Estimates, from a fitted model

# ML-estimated C33 [gigapascals]; ML-estimated enthalpy of formation [eV/atom]
Si6O: 159 -0.42
BaLaClF4: 93 -4.1
GdSi2: 154 -0.61
Ba2Na3BS3Br4: 38.1 -1.8
Mg10NbZn14: 129 -0.14
AlPSe4: 30.5 -0.53
nickel(II) hydride: 221 0.01
hexagonal LiN6 (P6/mmm, No. 191): 33.1 0.29